Estimates, from a fitted model

Columns: ML-estimated average volume per atom [Å³/atom]; ML-estimated bulk modulus [GPa]; ML-estimated formation enthalpy [eV/atom]
Pb0.43Sn0.57Se = 28, 50, -0.46
Ba4 Fe2 La2 O11 = 15.8, 90, -2.8
Pd3 Si1 = 14.0, 180, -0.62
B0.02Ga0.98As = 22, 76, -0.39
LiZnTaP2O11 = 12.8, 74, -2.5
Dy2 O11 Ru2 Si2 = 11.6, 160, -2.7
C1 Ca4 Ga1 N5 [P21/c] = 14.6, 80, -0.9
Ca1 Gd2 O4 = 14.4, 110, -3.6
Ni1 O4 P1 Rb1 = 14.5, 55, -2.2
Hf1.7Re0.3Ag3F14 = 15.2, 31, -2.6
La0.4Y0.5Mn0.5Fe0.6O3.09 = 11.7, 160, -2.8
Na4 O12 Zr5 = 13.1, 120, -3.3
Co4H6C8Se3O8 = 14.0, 20, -0.57
K2SrMgV2O8 = 14.7, 62, -2.7
Cu1 Mn1 P2 = 13.6, 120, -0.33
Ho2 Ta1 = 26, 64, 0.01